{"formula": "CaLaS2H", "sg": "P4/nmm", "xc": "ML-r2SCAN+rVV10", "elastic constant (C44) [GPa]": 22.2}